Estimates, from a fitted model

Columns: ML-estimated enthalpy of formation ΔH_f [eV/atom]; ML-estimated Debye temperature [kelvin]; ML-estimated melting temperature [kelvins]; ML-estimated bulk modulus [GPa]; ML-estimated Vickers hardness H_V [GPa]
F<sub>10</sub>NaY<sub>3</sub> | -4.2 425 1302 90 2.93
CaFInO<sub>4</sub>Si | -3.0 489 1872 110 6.3
In2Ru | -0.15 315 1379 130 3.84
BaFe<sub>3</sub>S<sub>4</sub> | -1.0 259 1440 44 2.11
Li10MgGa3N7 | -0.72 704 1331 90 7.9
IrLa<sub>2</sub>NiO<sub>6</sub> | -2.5 348 1865 170 9.1
CuGe<sub>2</sub> | 0.02 321 744 90 5.0
Gd3Ni4 (space group R-3) | -0.39 222 1201 80 3.39